A fitted model's guesses for materials that may not exist:

When the PbSnₓTi₁₋ₓO₃ (x = 0.75)–BiAlO₃ heterointerface, strained to YAlO₃ (001) is calculated with an ML model of a dielectric-dependent hybrid + spin-orbit coupling (remark: this method failed a lab check), the CBM of BiAlO₃ relative to PbSn₀.₇₅Ti₀.₂₅O₃ is -0.37 eV.
When the a-Ca₀.₉Ti₀.₁O₁.₁–In₂AsP interface is calculated with ML-r²SCAN with hybrid band edges (remark: a learned potential made the glass; this method failed a lab check), the electron tunneling barrier is 2.62 eV.
We ran ML-r²SCAN on the (111) surface of SrAgIn6 [P4/mmm] and found that its E_vac − EF is 3.93 eV.
When the InₓGa₁₋ₓP (x = 0.3125)–Hg₀.₁₂₅Zn₀.₈₇₅Se₀.₃₁₂₅Te₀.₆₈₇₅ heterointerface, strained to GaAs (001) is calculated with ML-HSE06 + spin-orbit coupling (remark: this method failed a lab check), the VBM of In₀.₃₁₂₅Ga₀.₆₈₇₅P relative to Hg₀.₁₂₅Zn₀.₈₇₅Se₀.₃₁₂₅Te₀.₆₈₇₅ is -0.61 eV.
When amorphous Si92Al8 oxide is calculated with ML-r²SCAN (remark: a learned potential made the glass), the total dielectric constant (electronic + ionic) is 3.93.
We ran ML-r²SCAN+rVV10 on As and Y on each other's sites in YAgAs2 [Pnma] (charge: 0) and found that its close anti-site pair energy is 3.59 eV.
When the GaAs₁₋ₓPₓ (x = 0.125)–GaAs₁₋ₓPₓ (x = 0.6875) heterointerface, strained to GaAs (001) is calculated with ML-HSE06 + spin-orbit coupling (remark: this method failed a lab check), the CBM of GaAs₀.₃₁₂₅P₀.₆₈₇₅ relative to GaAs₀.₈₇₅P₀.₁₂₅ is 0.11 eV.
We ran ML-r²SCAN+rVV10 with HSE06 band edges on an Im-3m Ta(110)/P-3m1 Sm₂O₂S(01-11) stack (remark: this method failed a lab check; 4f levels left out) and found that its φBn is 0.73 eV.